# Neural-network predictions (not calculations)

ML-r2SCAN+rVV10 run on BiOCl monolayer supported on IrO₂(110) finished: rigid work of separation = 0.82 J m⁻²
an ML model of a dielectric-dependent hybrid with spin–orbit coupling run on junction between CaₓPb₁₋ₓSnO₃ (x = 0.5) and YₓBi₁₋ₓScO₃ (x = 0.5) on AgNbO₃(001) (remark: this method failed a lab check) finished: VBO (Ca₀.₅Pb₀.₅SnO₃ − Y₀.₅Bi₀.₅ScO₃) = -0.27 eV
ML-HSE06 with spin–orbit coupling run on junction between ZnS₁₋ₓTeₓ (x = 0.3125) and Al₀.₈₇₅Ga₀.₁₂₅As₀.₈₁₂₅P₀.₁₈₇₅ on GaAs(001) (remark: this method failed a lab check) finished: VBO (ZnS₀.₆₈₇₅Te₀.₃₁₂₅ − Al₀.₈₇₅Ga₀.₁₂₅As₀.₈₁₂₅P₀.₁₈₇₅) = -0.08 eV
ML-r²SCAN run on cubic Pt in Fm3̄m, dilute-limit Rh incorporation finished: solution energy relative to the elemental solute = -0.20 eV